Task: estimate the ML-r2SCAN result for NaPrCd$_2$S$_4$ in P-3m1.
Answer: electron effective mass 0.35 m_e

Task: estimate the ML-r2SCAN+U+rVV10 result for Sr2PbO4-type manganese orthogermanate.
Answer: bulk modulus 178 GPa